Within ML-hybrid DFT (HSE06), the (132) surface of CaGd₂MoO₆ in P1̄ (from the bulk band edges) is found to have an ionization energy of 4.58 eV.
Within ML-r2SCAN+rVV10, the (001) surface of Cs4Al2S5 in P-1 (from the bulk band edges) is found to have an ionization energy of 4.01 eV.